Note: every value here is a machine-learned estimate of the named method's result; none was calculated or measured. Some random noise has been added.

Checked the ML-predicted HSE06 hybrid DFT association energy (energy released on pairing) for neutral defects for the Br–N complex (Br_O–N_O) in hexagonal lanthanum(III) oxide and got about 3.6 eV.
Q: What is the ML-predicted HSE06 hybrid DFT E_b (neutral defects, > 0 is attractive) for the (Va_Cd + Pd_Cd) complex in cadmium telluride (CdTe)? A: 0.4 eV.
The ML-predicted HSE06 hybrid DFT result for the association energy for neutral defects (energy released on pairing) of a nitrogen interstitial defect next to tin-site molybdenum in rutile tin dioxide is about 1.35 eV.
In the ML-predicted HSE06 hybrid DFT description of a C-for-O substitution neighboring a S interstitial defect (C_{O}–S_{i}) in quartz (silica) (P3_221), the binding energy of the complex for neutral defects (positive if bound) is 4.0 eV.
With the ML-predicted HSE06 hybrid DFT functional, the binding energy of the complex (positive if bound) for neutral defects for a Cu_i-W_i pair in 3C-SiC works out to 1.4 eV.
With exchange and correlation described by ML-predicted HSE06 hybrid DFT, the pairing energy for neutral defects (energy cost of separating the pair) for a V_O-Sn_Ti pair in anatase (titanium(IV) oxide) is about 0.0 eV.
In ML-predicted HSE06 hybrid DFT, the binding energy (positive if they attract) (between neutral defects) associated with As on N's site next to Br on N's site in BN (F-43m) is 0.5 eV.
The ML-predicted HSE06 hybrid DFT data give the binding energy (positive if they attract) (between neutral defects) for a chlorine–bromine defect pair (Cl_O–Br_O) in quartz-type germanium oxide as -0.5 eV.
The pair binding energy (neutral charge states, negative if unbound) for the nearest-neighbour configuration of a single sodium adatom and the Au_Mo substitutional defect in ML MoS2, according to ML-predicted HSE06 hybrid DFT, is about 1.9 eV.
Question: For interstitial C next to interstitial Zr in 3C-SiC (F-43m), what is the complex binding energy (neutral pair from neutral constituents, > 0 is attractive) in ML-predicted HSE06 hybrid DFT? Answer: 2.2 eV.
For reference, the ML-predicted HSE06 hybrid DFT binding energy Eb (> 0 is attractive) for neutral defects for interstitial Al next to interstitial N in InGaZnO4 (P2/m, an ordered alloy) is 3.1 eV.
Density functional theory with ML-predicted HSE06 hybrid DFT puts the pair binding energy (isolated defects minus complex) for neutral pair from neutral constituents for the Agᵢ–Mn_Sc center in cubic Sc₂O₃ at 1.3 eV.
Using ML-predicted HSE06 hybrid DFT, we find that the binding energy of the complex for neutral pair from neutral constituents (energy cost of separating the pair) for Br replacing O next to Li replacing La (Br_O–Li_La) in hexagonal La₂O₃ is about 4.79 eV.
